Formula; Space group; Method; Reflectance (450 nm) [%]
Ba16Ga32Pd8Rh7N; I-4, No. 82; ML-r2SCAN; 48.3
Li9As6Pd3Pt10; Pm-3m, No. 221; ML-r2SCAN; 48.6
Pa3Ta2Ga3; P6_3/mcm, No. 193; ML-r2SCAN; 55.9
CoIrZn; I4mm; ML-r2SCAN; 55.7
Sc6Cd5Al; Cmmm; ML-r2SCAN; 45.9
VIn8FeNi; C2/m, No. 12; ML-r2SCAN; 62.7
BaCuZr2; Cmcm, No. 63; ML-r2SCAN; 50.7
LaSc2GaCu4; R-3m; ML-r2SCAN; 45.4
ScTaC2; R-3m; ML-r2SCAN; 39.1
Mn3Pd; I4/mmm, No. 139; ML-r2SCAN; 51.3
LaYPd3; P4/mmm, No. 123; ML-r2SCAN; 44.8
Sr3Sn6Pt2Rh4; P3m1, No. 156; ML-r2SCAN; 43.1
Ba3La8Ni3Sb16Au5; I-42m, No. 121; ML-r2SCAN+rVV10; 43.5
Rh4Au3; I4/mmm, No. 139; ML-r2SCAN; 68.7
CrRh2Ge; Cmmm, No. 65; ML-r2SCAN; 54.1
Ta4GeC2As; P-6m2; ML-r2SCAN; 48.7
ScRhCuAg; F-43m, No. 216; ML-r2SCAN; 49.1
SrRhAsSi2; I-4m2, No. 119; ML-r2SCAN; 43.8
Pd7Bi2Se2; C2/m; ML-r2SCAN; 49.8
Sc4Rh2Ir; R-3m, No. 166; ML-r2SCAN; 40.2
TiCoNiGa; F-43m; ML-r2SCAN; 49.2
Ni15Sn4Sb4Au4; P4mm, No. 99; ML-r2SCAN; 44.7
Y3ScNi6Ge8Pt2; P3m1, No. 156; ML-r2SCAN; 45.9
Sr3B2; R-3m; ML-r2SCAN+rVV10; 42.1
Y3RhIn3Sn2; P4_2/mnm, No. 136; ML-r2SCAN; 52.3
O3Pt; P63/mmc; ML-r2SCAN; 31.4
Pr4Pt10In21; C2/m, No. 12; ML-r2SCAN; 53.7
YIr6B5; C2/m; ML-r2SCAN; 46.9
SrLa; Pm-3m, No. 221; ML-r2SCAN; 58.5
ScMn9In2; R-3m, No. 166; ML-r2SCAN; 48.7
Rh2Ni; Fddd, No. 70; ML-r2SCAN; 73.7
FeIr7Pt9Rh14; R-3, No. 148; ML-r2SCAN; 74.2